| formula | method | remark | rigid work of separation [J/m2] |
|---|---|---|---|
| crystalline SbZr on amorphous ZrO2 with 2 O/nm² between them | ML-r2SCAN meta-GGA | a learned potential made the glass | 3.15 |